Predictions of a model fitted to DFT for possibly hypothetical materials (not simulated directly).

## Mn18Co36Ge25 [Cm, No. 8]
ML-r2SCAN results
energy of cohesion: 4.30 eV per atom

## ZrV4Ru5 [P4/mmm, No. 123]
ML-r2SCAN results
energy of cohesion: 5.95 eV per atom

## LaAl6Cd2 [P-42m]
ML-r2SCAN results
energy of cohesion: 3.18 eV per atom

## ScCo4Pd [F-43m, No. 216]
ML-r2SCAN results
energy of cohesion: 4.73 eV per atom

## Mg3Zn2Ga4Ag2 [Pmmm, No. 47]
ML-r2SCAN results
energy of cohesion: 2.34 eV per atom

## Y4SnGeTe2 [I-4m2, No. 119]
ML-r2SCAN+rVV10 results
energy of cohesion: 5.10 eV per atom

## BaZrTe3 [Cc, No. 9]
ML-r2SCAN+rVV10 results
energy of cohesion: 4.52 eV per atom

## YZrGa3 [Cmcm, No. 63]
ML-r2SCAN results
energy of cohesion: 4.38 eV per atom

## Mg2PtCu3 [R-3m, No. 166]
ML-r2SCAN results
energy of cohesion: 3.83 eV per atom

## BaGa2Te4 [Pnma, No. 62]
ML-r2SCAN+rVV10 results
energy of cohesion: 3.46 eV per atom

## Al2Cr2CoAgPt6 [P3m1]
ML-r2SCAN results
energy of cohesion: 5.19 eV per atom

## SmTi4N6 [Cmcm, No. 63]
ML-r2SCAN results
energy of cohesion: 6.56 eV per atom